Surrogate-model predictions

Within ML-predicted r2SCAN+rVV10, P42/mnm MoO2(100) on Cmc21 Al4CO4(010) (remark: this method failed a lab check: work of separation) is found to have a work of separation (WoS) of 1.82 J/m2.
Within ML-predicted r2SCAN+rVV10, RbAu(110) on an ilmenite-type CaSnO3(01-12) substrate is found to have a work of separation (WoS) of 0.74 J/m2.
Within ML-predicted r2SCAN+rVV10, Sc5Si3(10-10) on a RbTbS2(10-14) substrate (remark: this method failed a lab check: work of separation) is found to have a work of separation (WoS) of 1.39 J/m2.
Within ML-predicted r2SCAN+rVV10, TiB(001) on a KCl(100) substrate (remark: this method failed a lab check: work of separation) is found to have a work of separation (WoS) of 0.7 J/m2.
R32 Ni3Se2(10-11) on Pm-3m YAg(100) was studied in ML-predicted r2SCAN+rVV10, where its work of separation (WoS) equals 3.04 J/m2.
Within ML-predicted r2SCAN+rVV10, monoclinic MoO2(100) on a MgMoN2(0001) substrate (remark: this method failed a lab check: work of separation) is found to have a work of separation (WoS) of 2.61 J/m2.
Within ML-predicted r2SCAN+rVV10, Pnma ZrGe(010) on P4/nmm ZrSiS(001) is found to have a work of separation (WoS) of 1.37 J/m2.
Within ML-predicted r2SCAN+rVV10, the Bi(0001)–SnO2(110) interface (remark: this method failed a lab check: a work of adhesion's change between two substrates) is found to have an interfacial cleavage energy of 0.7 J/m2.
Li(110) on C(0001) (graphite structure) was studied in ML-predicted r2SCAN+rVV10 (remark: this method failed its lab check), where its interfacial cleavage energy equals 0.75 J/m2.
SrMg(100) on a Ca(100) substrate was studied in ML-predicted r2SCAN+rVV10, where its work of separation (WoS) equals 1.14 J/m2.
Within ML-predicted r2SCAN+rVV10, P4/nmm ZrSiS(001) on Cmcm CrB(010) is found to have a work of separation (WoS) of 2.27 J/m2.
CuAlS2(110) on a ZnSe2(110) substrate was studied in ML-predicted r2SCAN+rVV10, where its work of separation (WoS) equals 0.78 J/m2.